Estimates, from a fitted model

For each compound: ML-estimated Debye temperature [K]; ML-estimated formation enthalpy [eV/atom]
NbGaIr: 290, -0.56
Cu0.995Rh0.005As2: 290, -0.07
Mg3In0.2985Sb1.194Bi0.4975Te0.01: 210, -0.44
MgTmPt: 210, -0.9
Pb0.1Sn0.68Se0.32Te0.9: 160, -0.30
Co0.3Ni0.7: 460, -0.03
ZnInAgAs3: 230, -0.16
Nb3BiTe6: 190, -0.51
Mn2.66Rh5B1.92Si0.08: 360, -0.43
Ni0.85V1.7Nb0.3Se4: 270, -0.78
GaCuHgSe3: 200, -0.45
rhombohedral Gd(Ni2B)6 [R-3m]: 480, -0.38
tetragonal CaRh2Ge2 [I4/mmm]: 330, -0.8
Cd6Co16As7: 290, -0.12
TaTe4Pt3: 160, -0.41
Re0.82Mo0.18: 360, 0.02
KDySiS4: 240, -1.6
B2Mo0.7W0.3: 670, -0.37
CaCo2Ga9: 330, -0.32
BaHBr0.97W0.03: 200, -1.7
LaNiAs5: 310, -0.60
Au0.5Pt0.5Te2: 190, -0.18
SrFeSe2: 220, -1.3
VInGe2: 300, -0.10